Predictions of a model fitted to DFT for possibly hypothetical materials

| compound | space group | method | remark | highest-frequency Γ mode without LO–TO splitting [cm⁻¹] |
|---|---|---|---|---|
| La3Al3Pt2O13 | Fdd2 | ML-HSE06 | without LO-TO splitting | 795 |